At the ML-r2SCAN+U level, Mg7Mn5O12 (space group P3m1) shows a logarithmic volume derivative of the magnetic moment of 0.07.
At the ML-r²SCAN level, SrFe4Ag5 (space group P4/mmm, #123) shows an unscreened free-electron (Drude) plasma energy of 4.41 eV.